According to ML-r2SCAN, rhombohedral Mn3Ni3Bi4O19 (R-3m, no. 166) has a magnetization M of 0.22 Bohr magnetons per atom.